* Ti2NS2 (P-3m1), (0001) surface: ML-r2SCAN+rVV10 work function 5.93 eV
* ordered Mg0.5Zn0.5Te (P-4m2): ML-r²SCAN clamped-ion permittivity ε_∞ computed with the r2SCAN functional 6.22
* La3AgGeSe7 (P63): ML-HSE predicted band gap E_g 2.21 eV
* amorphous Zr0.83Al0.17O1.37N0.36: ML-r2SCAN with HSE06's shift (remark: a learned potential made the glass; this method failed a lab check) predicted optical band gap (Tauc) 3.70 eV